{"compound": "RuMg23Sc6", "space_group": "Fm-3m, #225", "method": "ML-r²SCAN", "r.m.s. Fermi speed [×10⁵ m/s]": 2.8}
{"compound": "Ru2RhAl", "space_group": "P4/mmm", "method": "ML-r²SCAN", "r.m.s. Fermi speed [×10⁵ m/s]": 4.9}
{"compound": "CuPd3Ga2", "space_group": "P4/mmm, #123", "method": "ML-r²SCAN", "r.m.s. Fermi speed [×10⁵ m/s]": 7.9}
{"compound": "Bi3Y3NdAs12P", "space_group": "P2_1/m, #11", "method": "ML-r2SCAN+rVV10", "r.m.s. Fermi speed [×10⁵ m/s]": 5.3}
{"compound": "Ti2Fe4Cu10B3Ru", "space_group": "P4/mmm, #123", "method": "ML-r²SCAN", "r.m.s. Fermi speed [×10⁵ m/s]": 2.6}
{"compound": "SrIrIn6", "space_group": "P4/mmm", "method": "ML-r²SCAN", "r.m.s. Fermi speed [×10⁵ m/s]": 8}
{"compound": "RuNiCaSi2", "space_group": "I-4m2, #119", "method": "ML-r2SCAN+rVV10", "r.m.s. Fermi speed [×10⁵ m/s]": 5.8}
{"compound": "Nb5Ta4Al", "space_group": "P4/mmm, #123", "method": "ML-r²SCAN", "r.m.s. Fermi speed [×10⁵ m/s]": 4.1}